Surrogate-model predictions for real and hypothetical materials:

When Cl incorporated on the S sublattice (ClS) in orthorhombic CaGeS2 [Pmn2_1] is calculated with ML-r2SCAN+rVV10 with HSE06 band edges (remark: further charges may be stable), the (0/+) defect level above the top of the valence band is 1.52 eV.
We ran ML-HSE06 on Li on Ta's site in Li4TaSb3O12 [R3] (remark: further charges may be stable) and found that its (0/+) defect level above the top of the valence band is 1.58 eV.